Within ML-r2SCAN+rVV10, W0.37Na0.22Te0.41 glass (remark: a learned potential made the glass) is found to have a Young's modulus E of 37.6 GPa.
Sn0.19Ge0.15Te0.66 glass was studied in ML-r2SCAN+rVV10 (remark: a learned potential made the glass), where its Young's modulus E equals 23.5 GPa.
Within ML-r2SCAN+rVV10, amorphous S86Zn8Si6 oxide (remark: a learned potential made the glass) is found to have a Young's modulus E of 41.8 GPa.
Within ML-r2SCAN+rVV10, amorphous Zn57Ge35In8 oxide (remark: a learned potential made the glass) is found to have a Young's modulus E of 84 GPa.
phosphorus boron oxynitride glass (B/(P+B) = 0.37, N/(N+O) = 0.16) was studied in ML-r2SCAN+rVV10 (remark: a learned potential made the glass), where its Young's modulus E equals 62 GPa.
Within ML-r2SCAN, non-crystalline Fe0.73W0.06B0.21 (remark: a learned potential made the glass; the modulus is about 15% above a fully relaxed glass's) is found to have a Young's modulus E of 182 GPa.
silicon aluminum oxynitride glass (Al/(Si+Al) = 0.32, N/(N+O) = 0.46) was studied in ML-r2SCAN+rVV10 (remark: a learned potential made the glass), where its Young's modulus E equals 168 GPa.
Si-C-H glass (44 at.% C and 9 at.% H, balance Si, mass density 2.535 g cm⁻³) was studied in ML-r2SCAN+rVV10 (remark: a learned potential made the glass), where its Young's modulus E equals 224 GPa.
amorphous Nb85Ti15 oxide was studied in ML-r2SCAN+rVV10 (remark: a learned potential made the glass), where its Young's modulus E equals 71 GPa.
non-crystalline Co0.71Hf0.14P0.15 was studied in ML-r2SCAN (remark: a learned potential made the glass; the modulus is about 15% above a fully relaxed glass's), where its Young's modulus E equals 160 GPa.
Within ML-r2SCAN+rVV10, Zn0.57Ge0.23Ga0.16Sn0.04O1.35 glass (remark: a learned potential made the glass) is found to have a Young's modulus E of 90 GPa.
amorphous Ga60Ni26Ge14 oxide was studied in ML-r2SCAN+rVV10 (remark: a learned potential made the glass), where its Young's modulus E equals 105 GPa.
Within ML-r2SCAN, B–P glass (60 at.% B and 40 at.% P) (remark: a learned potential made the glass; the modulus is about 15% above a fully relaxed glass's) is found to have a Young's modulus E of 144 GPa.
Hf0.52La0.36Al0.12O1.76 glass was studied in ML-r2SCAN+rVV10 (remark: a learned potential made the glass), where its Young's modulus E equals 113 GPa.
amorphous Ge39Sb11Ag50 was studied in ML-r2SCAN+rVV10 (remark: a learned potential made the glass), where its Young's modulus E equals 51.7 GPa.
Si0.06As0.52Te0.42 glass was studied in ML-r2SCAN+rVV10 (remark: a learned potential made the glass), where its Young's modulus E equals 21.0 GPa.
Hf0.55Sr0.34Al0.11O1.605 glass was studied in ML-r2SCAN+rVV10 (remark: a learned potential made the glass), where its Young's modulus E equals 99 GPa.
Si0.43Zn0.25W0.21Sn0.11O1.96 glass was studied in ML-r2SCAN+rVV10 (remark: a learned potential made the glass), where its Young's modulus E equals 58 GPa.
Ga0.38Sn0.3In0.29Zn0.03O1.635 glass was studied in ML-r2SCAN+rVV10 (remark: a learned potential made the glass), where its Young's modulus E equals 119 GPa.
Within ML-r2SCAN, non-crystalline Mg0.43Ta0.13Zr0.09B0.35 (remark: a learned potential made the glass; the modulus is about 15% above a fully relaxed glass's) is found to have a Young's modulus E of 89 GPa.
silicon hafnium oxynitride glass (Hf/(Si+Hf) = 0.47, N/(N+O) = 0.32) was studied in ML-r2SCAN+rVV10 (remark: a learned potential made the glass), where its Young's modulus E equals 132 GPa.
Within ML-r2SCAN+rVV10, Ga0.5Sb0.19Se0.31 glass (remark: a learned potential made the glass) is found to have a Young's modulus E of 52.4 GPa.
amorphous Ni51Ti19Ca19B11 oxide was studied in ML-r2SCAN+rVV10 (remark: a learned potential made the glass), where its Young's modulus E equals 91 GPa.
silicon zirconium oxynitride glass (Zr/(Si+Zr) = 0.23, N/(N+O) = 0.18) was studied in ML-r2SCAN+rVV10 (remark: a learned potential made the glass), where its Young's modulus E equals 94 GPa.